Estimates from a network trained on simulations

With ML-r2SCAN+U, we obtain for orthorhombic VSi₂PdO₈ [Pbcn] a formation energy per atom of -2.2 eV atom⁻¹. Calculations on triclinic KNbTe₆Mo₃Se₃S₂ [P1̄] with ML-r2SCAN+rVV10 yield a formation energy per atom of -0.7 eV atom⁻¹. Calculations on LiTaIrAl [F-43m] with ML-DFT (r2SCAN) yield a formation energy per atom of -0.7 eV atom⁻¹. With ML-r2SCAN+U+rVV10, we obtain for rhombohedral VEuF₆ [R3̄] a formation energy per atom of -3.6 eV atom⁻¹.